Estimated by a model fitted to DFT

Calculations on LaZn$_{5}$(0001) on ZrN(100) with ML-r2SCAN+rVV10 yield a W$_{sep}$ of 1.81 J/m².
With ML-r2SCAN+rVV10, we obtain for Pt$_{2}$B(0001) on Sr$_{2}$Nb$_{5}$O$_{9}$(001) a W$_{sep}$ of 1.98 J/m².
Calculations on P21/c MoO2(010) on Fdd2 PtF4(100) with ML-r2SCAN+rVV10 (remark: this method failed a lab check: work of separation) yield a W$_{sep}$ of 2.99 J/m².
Calculations on the Sr(001)/β-NaFeO2-structured LiGaO$_{2}$(100) interface with ML-r2SCAN+rVV10 (remark: this method failed a lab check: a work of adhesion's change between two substrates) yield a W$_{sep}$ of 2.23 J/m².
With ML-r2SCAN+rVV10, we obtain for K$_{3}$P(10$\bar{1}$0) on KAgO(101) a W$_{sep}$ of 0.47 J/m².
With ML-r2SCAN+rVV10, we obtain for ZrPtGe(001) on K$_{2}$PtS$_{2}$(011) (remark: this method failed a lab check: work of separation) a W$_{sep}$ of 0.83 J/m².
Calculations on Mg(10$\bar{1}$1) on LaPb$_{3}$(100) with ML-r2SCAN+rVV10 yield a W$_{sep}$ of 1.23 J/m².
With ML-r2SCAN+rVV10, we obtain for FeNi$_{3}$(110) on AlF$_{3}$(10$\bar{1}$4) (remark: this method failed a lab check: work of separation) a W$_{sep}$ of 0.85 J/m².
With ML-r2SCAN+rVV10, we obtain for MoB$_{2}$(10$\bar{1}$4) on Ir(111) a W$_{sep}$ of 4.24 J/m².
Calculations on a hexagonal Hf2S(0001)/rhombohedral RbLaS2(0001) junction with ML-r2SCAN+rVV10 (remark: this method failed a lab check: work of separation) yield a W$_{sep}$ of 0.45 J/m².
With ML-r2SCAN+rVV10, we obtain for R-3m Bi2Te3(0001) on F-43m BN(111)A a W$_{sep}$ of 0.34 J/m².
With ML-r2SCAN+rVV10, we obtain for V$_{3}$Sb(100) on Ag(111) a W$_{sep}$ of 2.22 J/m².
With ML-r2SCAN+rVV10, we obtain for CdCN$_{2}$(01$\bar{1}$2) on BiOF(001) a W$_{sep}$ of 0.49 J/m².
Calculations on SrY$_{2}$O$_{4}$(100) on LiI(110) with ML-r2SCAN+rVV10 yield a W$_{sep}$ of 0.5 J/m².
Calculations on Sr$_{2}$In$_{2}$O$_{5}$(100) on SrF$_{2}$(110) with ML-r2SCAN+rVV10 yield a W$_{sep}$ of 0.91 J/m².
Calculations on R-3m Y2C(0001) on Fm-3m ZrC(100) with ML-r2SCAN+rVV10 yield a W$_{sep}$ of 2.21 J/m².
With ML-r2SCAN+rVV10, we obtain for YB$_{2}$(10$\bar{1}$1) on TaN(10$\bar{1}$1) [P$\bar{6}$m2] a W$_{sep}$ of 2.93 J/m².
Calculations on I-4 Ni3P(100) on Fm-3m NaCl(100) with ML-r2SCAN+rVV10 (remark: this method failed a lab check: work of separation) yield a W$_{sep}$ of 0.61 J/m².
With ML-r2SCAN+rVV10, we obtain for LaCu$_{2}$(0001) on PaN(111) a W$_{sep}$ of 3.15 J/m².
Calculations on Ni$_{3}$N(11$\bar{2}$1) on cubic TaN(100) with ML-r2SCAN+rVV10 yield a W$_{sep}$ of 3.3 J/m².
Calculations on the La(001)/orthorhombic perovskite-structured LaGaO$_{3}$(010) interface with ML-r2SCAN+rVV10 (remark: this method failed a lab check: a work of adhesion's change between two substrates) yield a W$_{sep}$ of 3.55 J/m².
With ML-r2SCAN+rVV10, we obtain for the Sb(0001)/ζ-Fe2N-structured Mo$_{2}$C(101) interface (remark: this method has passed no lab check, and failed one on pairs that react) a W$_{sep}$ of 1.99 J/m².
Calculations on NbIr(100) on Ca$_{3}$AsN(100) with ML-r2SCAN+rVV10 (remark: this method failed a lab check: work of separation) yield a W$_{sep}$ of 2.47 J/m².
Calculations on TaSe$_{3}$(10$\bar{1}$) on Ge$_{2}$As$_{2}$Te$_{5}$(0001) with ML-r2SCAN+rVV10 (remark: this method failed a lab check: work of separation) yield a W$_{sep}$ of 0.24 J/m².
Calculations on Pnma CoB(210) on Fm-3m Al(100) with ML-r2SCAN+rVV10 yield a W$_{sep}$ of 3.38 J/m².
Calculations on Pt$_{2}$Si(112) on Zr$_{2}$Si(211) with ML-r2SCAN+rVV10 yield a W$_{sep}$ of 3.64 J/m².
With ML-r2SCAN+rVV10, we obtain for C2/m Ni3Sn4(100) on Cmc21 Bi2GeO5(110) (remark: this method failed a lab check: work of separation) a W$_{sep}$ of 1.41 J/m².
Calculations on P6/mmm TaB2(10-12) on F-43m BP(100) with ML-r2SCAN+rVV10 (remark: this method failed a lab check: work of separation) yield a W$_{sep}$ of 3.56 J/m².
With ML-r2SCAN+rVV10, we obtain for P213 CoSi(110) on Fm-3m RbH(110) (remark: this method failed a lab check: work of separation) a W$_{sep}$ of 1.01 J/m².
Calculations on the Tl(0001)/MnP-structured PtSi(111) interface with ML-r2SCAN+rVV10 (remark: this method has passed no lab check, and failed one on pairs that react) yield a W$_{sep}$ of 1.44 J/m².
Calculations on TaBO$_{4}$(110) on ScTaO$_{4}$(010) with ML-r2SCAN+rVV10 yield a W$_{sep}$ of 1.33 J/m².
With ML-r2SCAN+rVV10, we obtain for F-43m TiPtGe(110) on C2/c Ba2ZnO3(001) a W$_{sep}$ of 1.86 J/m².